All results below come from a machine-learned surrogate that estimates what the named method would give; none is a calculation or measurement. Some random noise has been added.

ML-DFT-HSE06 Eb (neutral defects, positive means attraction) for a defect pair of substitutional Bi on the O site and substitutional S on the O site (Bi_{O}–S_{O}) in rutile titanium dioxide: 1.8 eV.
Within ML-DFT-HSE06, the pair binding energy for neutral pair from neutral constituents (positive = bound) for a Sb–Se defect pair (SbGe–SeO) in α-quartz GeO2 (P3121) comes to -0.2 eV.
We consider C on O's site next to interstitial B in monoclinic HfO2 (P21/c), for which the ML-DFT-HSE06 Eb (neutral pair from neutral constituents, energy cost of separating the pair) is 5.9 eV.
ML-DFT-HSE06 | a pair made of a P dopant on an O site and a Te dopant on an O site in alpha-aluminium oxide | pairing energy (neutral defects, positive if bound) | about 2.2 eV
In this work, the binding energy (positive if they attract) (between neutral defects) for the P_{O}–Sn_{Ti} complex in anatase (titanium(IV) oxide) at the ML-DFT-HSE06 level is about 0.5 eV.
Checked the ML-DFT-HSE06 pair binding strength (energy by which the neutral pair lies below its separate neutral constituents) for a defect pair in monolayer MoS2 with an added manganese atom on top of the layer next to one chlorine atom in place of a host S atom and got 2.0 eV.
ML-DFT-HSE06 predicts the binding energy (neutral pair from neutral constituents, > 0 is attractive) for the V_In-Sb_P complex in zinc-blende InP to be 1.07 eV.
The ML-DFT-HSE06 number for the binding energy (neutral pair from neutral constituents, energy cost of separating the pair) of a complex of a hydrogen substitutional on oxygen and a cobalt substitutional on hafnium in monoclinic hafnium(IV) oxide is about 1.1 eV.
Property: association energy for neutral pair from neutral constituents (positive if bound); system: a pair made of an antimony-on-magnesium substitution and a nitrogen interstitial (Sb_Mg–Nᵢ) in magnesium oxide (Fm3̄m); ML-DFT-HSE06 value: 4.2 eV.
